CaFe2O4-type CaCo2O4, substitutional niobium on the oxygen site / ML-r2SCAN with HSE06 band edges (remark: further charges may be stable) / (0/-) charge transition level above the VBM 2.8 eV
Ag2InGaSe4 (space group No. 82), missing gallium atom / ML-r2SCAN+rVV10 with HSE06 band edges (remark: further charges may be stable) / (0/-) charge transition level above the VBM 0.4 eV
Sm6Ge3Se14 (space group No. 143), substitutional magnesium on the samarium site / ML-HSE06 (remark: further charges may be stable; 4f levels left out) / (0/-) charge transition level above the VBM 0.4 eV
Cu3VS4 (space group P-43m), Cl on S's site / ML-HSE06 (remark: further charges may be stable) / (0/-) charge transition level above the VBM 1.5 eV
Se2O3F2 (space group No. 2), selenium self-interstitial / ML-r2SCAN+rVV10 with HSE06 band edges (remark: further charges may be stable) / (0/-) charge transition level above the VBM 3.2 eV
Al2GeTe (space group I-42d), Te on Al's site / ML-HSE06 (remark: further charges may be stable) / (0/-) charge transition level above the VBM 0.8 eV
BeAs2S6 (space group No. 15), antisite sulfur on the beryllium sublattice / ML-DD-RSH-CAM (remark: further charges may be stable) / (0/-) charge transition level above the VBM 1.9 eV
Si3N4 (space group No. 176), substitutional carbon on the nitrogen site / ML-HSE06 (remark: further charges may be stable) / (0/-) charge transition level above the VBM 2.4 eV
BaSr4N2O8 (space group I4/mmm), interstitial O / ML-HSE06 (remark: further charges may be stable) / (0/-) charge transition level above the VBM 1.1 eV
BaSr2AlO4F (space group No. 140), substitutional potassium on the barium site / ML-r2SCAN with HSE06 band edges (remark: further charges may be stable) / (0/-) charge transition level above the VBM 1.1 eV
YZn3N3 (space group No. 194), substitutional silver on the yttrium site / ML-r2SCAN with HSE06 band edges (remark: further charges may be stable) / (0/-) charge transition level above the VBM 0.5 eV
Ba3MgNb2O9 (space group P-3m1), N on O's site / ML-DD-RSH-CAM (remark: further charges may be stable) / (0/-) charge transition level above the VBM 2.7 eV
SrCa2Pd2Pb2S7 (space group No. 11), substitutional lithium on the strontium site / ML-r2SCAN+rVV10 with HSE06 band edges (remark: further charges may be stable) / (0/-) charge transition level above the VBM 0.0 eV
Cs3BiO4 (space group No. 62), missing oxygen atom / ML-HSE06 (remark: further charges may be stable) / (0/-) charge transition level above the VBM 3.2 eV
CdZnInOF5 (space group No. 33), cadmium self-interstitial / ML-DD-RSH-CAM (remark: further charges may be stable) / (0/-) charge transition level above the VBM 6.0 eV
CsMgP3O9 (space group No. 62), substitutional lithium on the magnesium site / ML-r2SCAN with HSE06 band edges (remark: further charges may be stable) / (0/-) charge transition level above the VBM 2.0 eV
RbNa3Zn2WO7 (space group P21/c), O vacancy / ML-HSE06 (remark: further charges may be stable) / (0/-) charge transition level above the VBM 4.1 eV
Na2HfS3 (space group No. 12), substitutional aluminum on the hafnium site / ML-r2SCAN+rVV10 with HSE06 band edges (remark: further charges may be stable) / (0/-) charge transition level above the VBM 0.6 eV
Ca5GeP2 (space group C2), P vacancy / ML-r2SCAN with HSE06 band edges (remark: further charges may be stable) / (0/-) charge transition level above the VBM 1.2 eV
MgZnSeS (space group No. 156), substitutional lithium on the magnesium site / ML-r2SCAN with HSE06 band edges (remark: further charges may be stable) / (0/-) charge transition level above the VBM 0.6 eV
SrSi7N10 (space group No. 7), nitrogen self-interstitial / ML-r2SCAN with HSE06 band edges (remark: further charges may be stable) / (0/-) charge transition level above the VBM 2.6 eV
Ca5SeS4 (space group No. 12), substitutional lithium on the calcium site / ML-r2SCAN with HSE06 band edges (remark: further charges may be stable) / (0/-) charge transition level above the VBM 0.5 eV
C11H12O6 (space group P-1), Cu on H's site / ML-HSE06 (remark: further charges may be stable) / (0/-) charge transition level above the VBM 3.1 eV
Au3SnP7 (space group No. 11), substitutional silicon on the phosphorus site / ML-HSE06 (remark: further charges may be stable) / (0/-) charge transition level above the VBM 0.0 eV